Machine-learning estimates for known or invented materials:

ML-r2SCAN+U run on MnO₆SiY₂ (space group P2₁/c) (remark: without LO-TO splitting) finished: highest phonon wavenumber at q = 0 (without LO–TO splitting) = 748 cm-1
ML-r2SCANh run on GaNaSe₄Zn₂ (space group Immm) (remark: without LO-TO splitting) finished: highest phonon wavenumber at q = 0 (without LO–TO splitting) = 290 cm-1
ML-r2SCAN0 run on La₄O₇Pb (space group Pmn2₁) (remark: without LO-TO splitting) finished: highest phonon wavenumber at q = 0 (without LO–TO splitting) = 570 cm-1
ML-r2SCAN meta-GGA run on Ca₃P₄Pt₂Zn₂ (space group P1) (remark: without LO-TO splitting) finished: highest phonon wavenumber at q = 0 (without LO–TO splitting) = 376 cm-1
ML-r2SCAN+U run on FeIrLi₄O₆ (space group C2) (remark: without LO-TO splitting) finished: highest phonon wavenumber at q = 0 (without LO–TO splitting) = 660 cm-1
ML-r2SCAN+rVV10 run on Ga₂MgSe₄ (space group R3̄m) (remark: without LO-TO splitting) finished: highest phonon wavenumber at q = 0 (without LO–TO splitting) = 349 cm-1
ML-r2SCAN meta-GGA run on Al₃Ga₂Pd₂Th₂Zr₃ (space group Fmm2) (remark: without LO-TO splitting) finished: highest phonon wavenumber at q = 0 (without LO–TO splitting) = 325 cm-1
ML-r2SCAN meta-GGA run on FK (space group P4̄m2) (remark: without LO-TO splitting) finished: highest phonon wavenumber at q = 0 (without LO–TO splitting) = 203 cm-1